Formula, Space group, Functional, Predicted electronic band gap [eV]
C24H20BrNO3, #1, ML-HSE06, 3.68
NiSc2Zr10Hf3, #35, ML-HSE06, 0.00
KNaHCl, R3m, ML-HSE06, 5.18
HfCr2O8, #62, ML-HSE06, 3.40
NbTi4La3Ba3O18, #160, ML-HSE06, 4.03
Hf2MgCs2Se6, #91, ML-HSE06, 2.06
AlMnF5, #63, ML-HSE06, 6.17
K4ZnW3O12, I-42d, ML-HSE06, 6.15
BaTi2P2, P4/mmm, ML-HSE06, 0.00
ZnAg4Ge2S7, #124, ML-G0W0 with spin-orbit coupling, 1.87
Ba3HfIr2O9, P63/mmc, ML-HSE06, 1.13
WY6O12, #148, ML-DD-r²SCANH with spin-orbit coupling, 5.41
CsAg6O4, #186, ML-HSE06, 0.00
LiLa4AuO8, Cmmm, ML-HSE06, 3.37
Ga5As2PS3, Pmm2, ML-GW (G0W0@r²SCAN), 2.28
Na2Ru(OH)6, P-3, ML-HSE06, 2.39